Surrogate-model predictions

compound	symmetry	case	method	remark	result
o-hafnia	Pca2₁	Si_O–W_Hf	ML-HSE	-	binding energy of the complex (positive if bound) for Si_O′ + W_Hf• ⇌ (Si_O–W_Hf)× 2.55 eV
3C-silicon carbide	F4̄3m	As_C–B_C	ML-estimated HSE	shallow levels aren't counted	(+/0) thermodynamic transition level above the valence band edge 0.48 eV
alpha-aluminum oxide	-	Li_Al–Sn_Al	ML-estimated HSE	-	binding energy of the complex (positive if bound) for Fermi energy at mid-gap 1.2 eV